Y6MnAl2 in P-62m by ML-DFT (r2SCAN) => solar absorptivity of the opaque material 46.9 %